Calculated results with some random noise added

formula & space group & case & theory & binding energy (positive if they attract) (Al_Ga(0) + Li_Ga(0) → Al_Ga–Li_Ga(0)) [eV] \\
\hline
β-gallium oxide & No. 12 & lithium–aluminum complex (LiGa–AlGa) & approximate HSE06 & 0.03 \\